Learned estimates of DFT results (not calculations):

ML-r²SCAN+rVV10 with HSE06 band edges run on tetragonal AgInSe₂(101)/tetragonal CuAlS₂(110) junction finished: Ev(AgInSe₂) - Ev(CuAlS₂) = 0.32 eV